According to ML-r2SCAN, NiAs on Cd2SeTe(001) has an areal energy density of the interface of 0.86 J/m2. According to ML-r2SCAN, Ni3Sn4 in contact with BP(001) has an areal energy density of the interface of 1.15 J/m2. At the ML-r2SCAN level, Yb3Ge5 in contact with AlGaN2(000-1) shows an areal energy density of the interface of 1.60 J/m2. According to ML-r2SCAN, CoSn2 in contact with ZnS(110) has an areal energy density of the interface of 0.73 J/m2.